# A fitted model's guesses for possibly hypothetical materials (not calculations)

[ML-r2SCAN+rVV10 with HSE06 band edges] fcc palladium(111) on a hexagonal InGaO₃(0001) substrate, coincidence cell 2 (remark: this method failed a lab check): E_c − E_F at the interface = 0.59 eV